Estimates, from a fitted model

ML-estimated band gap [electronvolts]
AgCu$_{2}$PS$_{4}$ is 2.44
monoclinic In$_{3}$ONTe$_{1.5}$S$_{0.5}$ [C2/m] is 1.10
SrBi$_{2}$Te$_{4}$ is 0.33
Sr3YRhO6 is 2.56
Bi4Ge1.9Si1.1O12 is 3.92
Ga$_{2}$GeTe$_{2.94}$Se$_{0.06}$ is 0.89
CaMn$_{2}$CoO$_{6}$ is 1.12
SrAgYS$_{3}$ is 2.73
BaLiSbSe$_{2.9}$S$_{0.1}$ is 1.66
N0.3C0.7 is 3.33
HoP2 is 0.81
Ag3Cd2In3S8 is 1.91
CeTl2As2S7 is 1.85
Cu2MgGeO4 is 2.11
Mg0.92TiMn0.08O3 is 3.05
Al0.544Zn0.096In0.13Ga0.23N is 3.82
NaFeVO$_{4}$ is 1.22
In$_{1.81}$Cu$_{0.19}$Se$_{2.01}$ is 1.02
NaGdTe$_{2}$ is 2.13
Ce8Sb1.97As0.03S15 is 1.98
Li2Tm4CdGeS10 is 2.71
cubic Ca$_{0.85}$Sr$_{0.15}$O [Fm$\bar{3}$m] is 6.42
GaAs$_{0.63}$Sb$_{0.37}$ is 0.83
Sn$_{0.8}$Ge$_{0.2}$Se is 0.90
K$_{2}$FeBr$_{6}$ is 1.64
Pr2O2.2S0.8 [P-3m1] is 4.10
cubic Ba$_{2.82}$Mg$_{0.18}$SbN [Pm$\bar{3}$m] is 1.03
Ce$_{0.94}$Sm$_{0.06}$O$_{1.9}$ is 3.21
Cd$_{0.98}$Co$_{0.02}$Li$_{2}$O$_{2}$ is 3.52
Ba$_{2}$As$_{0.37}$Sb$_{1.63}$S$_{5}$ is 1.83
BaAl2S4 is 5.01
SrFe$_{1.84}$Ru$_{0.16}$As$_{2}$ is 0.29